A fitted model's guesses for possibly hypothetical materials (not first-principles results):

Calculations on a film of spinel MgSc₂S₄(110) on tetragonal PbTiO₃(100) with ML-r²SCAN+rVV10 (remark: this method failed a lab check) yield a work of separation (WoS) of 0.99 J m-2.

With ML-r²SCAN+rVV10, we obtain for a film of zinc-blende ZnTe(110) on hexagonal ZnO(101̄0) (remark: this method failed a lab check) a work of separation (WoS) of 0.65 J m-2.

Calculations on I41/a CaMoO4(001) on Fm-3m RbF(100) with ML-r²SCAN+rVV10 (remark: this method failed a lab check) yield a work of separation (WoS) of 0.47 J m-2.

With ML-r²SCAN+rVV10, we obtain for P63/mmc Pm(0001) on C2/m Nb2Se(100) (remark: this method failed a lab check) a work of separation (WoS) of 2.26 J m-2.

Calculations on P-6m2 TaN(11-20) on R-3c Ga2O3(0001) with ML-r²SCAN+rVV10 (remark: this method failed a lab check) yield a work of separation (WoS) of 2.61 J m-2.

Calculations on a film of fcc Ag(111) on cubic LaCd(110) with ML-r²SCAN+rVV10 (remark: this method failed a lab check) yield a work of separation (WoS) of 2.01 J m-2.

Calculations on a film of orthorhombic NiFe₂O₄(100) [spinel (110)] on orthorhombic Au₂O₃(110) with ML-r²SCAN+rVV10 (remark: this method failed a lab check) yield a work of separation (WoS) of 2.84 J m-2.

Calculations on Fm-3m Li2Te(111) on Fm-3m NaCl(100), fit 2 with ML-r²SCAN+rVV10 (remark: this method failed a lab check) yield a work of separation (WoS) of 0.32 J m-2.

Calculations on a film of cubic CuCl(110) on zinc-blende BeTe(110) with ML-r²SCAN+rVV10 (remark: this method failed a lab check) yield a work of separation (WoS) of 0.82 J m-2.

Calculations on a film of tetragonal Sn(100) on cubic CrN(100) with ML-r²SCAN+rVV10 (remark: this method failed a lab check) yield a work of separation (WoS) of 1.06 J m-2.

Calculations on Immm V3B4(001) on C2/c Bi2Ti4O11(201) with ML-r²SCAN+rVV10 (remark: this method failed a lab check) yield a work of separation (WoS) of 2.66 J m-2.

Calculations on a film of monoclinic La₂Si₂O₇(001) on trigonal MgBr₂(0001) with ML-r²SCAN+rVV10 (remark: this method failed a lab check) yield a work of separation (WoS) of 0.26 J m-2.

With ML-r²SCAN+rVV10, we obtain for a film of monoclinic SrNb₂O₆(010) on hexagonal CdSe(112̄0) (remark: this method failed a lab check) a work of separation (WoS) of 0.49 J m-2.

With ML-r²SCAN+rVV10, we obtain for Fm-3m BaO(100) on R-3m Sb2Te2Se(0001) (remark: this method failed a lab check) a work of separation (WoS) of 0.35 J m-2.

Calculations on a film of body-centered tetragonal In(110) on tetragonal Ga₂AsP(100) [zincblende (110)] with ML-r²SCAN+rVV10 (remark: this method failed a lab check) yield a work of separation (WoS) of 0.94 J m-2.

Calculations on a film of cubic TaN(100) on TiSi₂(010) (Cmcm) with ML-r²SCAN+rVV10 (remark: this method failed a lab check) yield a work of separation (WoS) of 2.79 J m-2.

Calculations on a film of orthorhombic Cu₃Ge(001) on cubic RbF(100) with ML-r²SCAN+rVV10 (remark: this method failed a lab check) yield a work of separation (WoS) of 0.37 J m-2.

Calculations on a film of fcc Pt(110) on tetragonal BaSrTi₂O₆(100) [perovskite (110)], fit 3 with ML-r²SCAN+rVV10 (remark: this method failed a lab check) yield a work of separation (WoS) of 1.57 J m-2.

With ML-r²SCAN+rVV10, we obtain for a film of cubic Ho₂O₃(100) on tetragonal SnO₂(100), fit 2 (remark: this method failed a lab check) a work of separation (WoS) of 1.43 J m-2.

With ML-r²SCAN+rVV10, we obtain for a film of η′-Cu₆Sn₅(110) on D022 NbGa₃(001) (remark: this method failed a lab check) a work of separation (WoS) of 2.32 J m-2.

With ML-r²SCAN+rVV10, we obtain for a film of rhombohedral CaPdF₆(011̄2) on sulvanite-type Cu₃VSe₄(110) (remark: this method failed a lab check) a work of separation (WoS) of 0.66 J m-2.

With ML-r²SCAN+rVV10, we obtain for a film of cubic SrZrO₃(110) on tetragonal CoGa₃(001) (remark: this method failed a lab check) a work of separation (WoS) of 1.41 J m-2.

Calculations on Fm-3m PbSe(110) on F-43m ScPtSb(110) with ML-r²SCAN+rVV10 (remark: this method failed a lab check) yield a work of separation (WoS) of 1.49 J m-2.

Calculations on a film of α-Pa(110) on cubic TiN(100) with ML-r²SCAN+rVV10 (remark: this method failed a lab check) yield a work of separation (WoS) of 2.36 J m-2.

Calculations on a film of zircon-type HfSiO₄(101) on fcc Cu(111), fit 4 with ML-r²SCAN+rVV10 (remark: this method failed a lab check) yield a work of separation (WoS) of 1.19 J m-2.

With ML-r²SCAN+rVV10, we obtain for a film of InSe(0001) (P6₃/mmc) on rhombohedral IrF₃(101̄1) (remark: this method failed a lab check) a work of separation (WoS) of 0.87 J m-2.

With ML-r²SCAN+rVV10, we obtain for a film of rhombohedral MoS₂(0001) on GeC(110) (F4̄3m) (remark: this method failed a lab check) a work of separation (WoS) of 0.34 J m-2.

With ML-r²SCAN+rVV10, we obtain for P63/mmc Sr(0001) on Fd-3m TbMg2(111) (remark: this method failed a lab check) a work of separation (WoS) of 1.31 J m-2.

With ML-r²SCAN+rVV10, we obtain for a film of hexagonal Mg(0001) on tetragonal AlInAs₂(001) [zincblende (100)] (remark: this method failed a lab check) a work of separation (WoS) of 0.98 J m-2.

With ML-r²SCAN+rVV10, we obtain for a film of cubic Na₂Se(110) on rhombohedral BaGeF₆(011̄2) (remark: this method failed a lab check) a work of separation (WoS) of 0.51 J m-2.

Calculations on a film of fcc Al(110) on orthorhombic LaYO₃(100) with ML-r²SCAN+rVV10 (remark: this method failed a lab check) yield a work of separation (WoS) of 1.51 J m-2.

Calculations on a film of trigonal SrGeTeO₆(0001) on 6H SiC(0001)A, fit 2 with ML-r²SCAN+rVV10 (remark: this method failed a lab check) yield a work of separation (WoS) of 1.67 J m-2.